Machine-learning estimates, not calculations

ZrSiO4 (100)/Al4C3 (0001) | surrogate r2SCAN+rVV10 | work per unit area to separate the interface into two free surfaces: 0.99 J m-2
InGaN2 (010) [wurtzite (10-10)]/SrNb2O6 (101) | surrogate r2SCAN+rVV10 | work per unit area to separate the interface into two free surfaces: 1.59 J m-2